Output of a DFT surrogate for materials that may not exist (not first-principles results):

Q: What does ML-r²SCAN+rVV10 with HSE06 band edges give for a hexagonal ruthenium (0001) contact to wurtzite-derived Zn2PN3 (100) (remark: this method failed a lab check)?
A: The ΦBn is 2.15 eV.

Q: What does ML-r²SCAN+rVV10 with HSE06 band edges give for a cubic TmAu (111) contact to orthorhombic BaAu2P4 (011) (remark: this method failed a lab check; 4f levels left out)?
A: The ΦBn is 0.31 eV.